Estimates for ideal, clean interfaces

Fe2P-structured palladium silicide (0001) with an osmium(0001) overlayer / ML-r2SCAN+rVV10 (remark: this method has passed no lab check, and failed one on pairs that react) / work of interfacial separation per unit area 3.83 J/m^2
rhombohedral SrSn2As2(0001)/monoclinic molybdenum ditelluride (001) / ML-r2SCAN+rVV10 / interface separation energy 0.34 J/m^2
tetragonal Cu2CdGeTe4(001)/cubic cesium auride (100) / ML-r2SCAN+rVV10 / interface separation energy 0.7 J/m^2
cubic strontium selenide (100)/tetragonal Zr3GeO8(001) / ML-r2SCAN+rVV10 / interface separation energy 0.57 J/m^2
orthorhombic ScAlN2(010) [wurtzite (10-10)]/orthorhombic RuAl2(001) / ML-r2SCAN+rVV10 / interface separation energy 2.23 J/m^2
tetragonal Zr3Ge(100)/rhombohedral sodium lutetium sulfide (10-14) / ML-r2SCAN+rVV10 (remark: this method failed a lab check: work of separation) / interface separation energy 1.43 J/m^2
delafossite-structured PtCoO2(01−12) with a cadmium(0001) overlayer / ML-r2SCAN+rVV10 (remark: this method has passed no lab check, and failed one on pairs that react) / work of interfacial separation per unit area 1.44 J/m^2
Cd(0001) on MgSiN2(100) (β-NaFeO2 structure) / ML-r2SCAN+rVV10 (remark: this method failed its lab check) / work of interfacial separation per unit area 1.03 J/m^2
orthorhombic Pd7Se4(100)/tetragonal Ba4Sb2O(001) / ML-r2SCAN+rVV10 (remark: this method failed a lab check: work of separation) / interface separation energy 1.59 J/m^2
Au(001) on YB6(111) (calcium hexaboride structure) / ML-r2SCAN+rVV10 (remark: this method has passed no lab check, and failed one on pairs that react) / work of interfacial separation per unit area 1.97 J/m^2
tetragonal zinc tin phosphide (110)/cubic germanium(110) / ML-r2SCAN+rVV10 / interface separation energy 2.2 J/m^2
cubic scandium trialuminide (110)/cubic magnesium stannide (111) / ML-r2SCAN+rVV10 (remark: this method failed a lab check: work of separation) / interface separation energy 1.41 J/m^2
hexagonal LaZn5(10-10)/tantalum nitride (10-10) (P-6m2) / ML-r2SCAN+rVV10 / interface separation energy 2.21 J/m^2
trigonal Ni2In3(01-11)/tetragonal molybdenum disilicide (101) / ML-r2SCAN+rVV10 / interface separation energy 2.23 J/m^2
orthorhombic Cs2P3(111)/hexagonal cadmium bromide (0001) / ML-r2SCAN+rVV10 / interface separation energy 0.29 J/m^2
Pm-3m YZn(110) on C2/c BiVO4(010) / ML-r2SCAN+rVV10 (remark: this method failed a lab check: work of separation) / interface separation energy 2.26 J/m^2
P4/mbm Hf3Si2(111) on Pm-3m SrTiO3(100) / ML-r2SCAN+rVV10 (remark: this method failed a lab check: work of separation) / interface separation energy 2.28 J/m^2
tetragonal lead fluorobromide (001)/tetragonal yttrium phosphate (110) / ML-r2SCAN+rVV10 / interface separation energy 0.32 J/m^2
cubic NdPt2(111)/orthorhombic barium metasilicate (001) / ML-r2SCAN+rVV10 (remark: this method failed a lab check: work of separation) / interface separation energy 1.31 J/m^2
cubic neodymium monoselenide (100)/titanium disilicide (010) (Fddd) / ML-r2SCAN+rVV10 / interface separation energy 1.58 J/m^2
trigonal silicon ditelluride (0001)/monoclinic magnesium metavanadate (001) / ML-r2SCAN+rVV10 (remark: this method failed a lab check: work of separation) / interface separation energy 0.26 J/m^2
orthorhombic BiGaO3(100)/orthorhombic dicalcium silicide (001) / ML-r2SCAN+rVV10 / interface separation energy 1.54 J/m^2
tetragonal magnesium silicon arsenide (101)/orthorhombic potassium aurate (010) / ML-r2SCAN+rVV10 / interface separation energy 0.48 J/m^2
tetragonal Nb4O5(100)/cubic PaAs(100) / ML-r2SCAN+rVV10 / interface separation energy 2.82 J/m^2